Machine-learning estimates, not calculations

estimated r2SCAN+rVV10 predicts that Fm-3m Pd(100) on Pm-3m PrHg(110) has an ideal work of separation (W_sep) of 3.8 J m-2.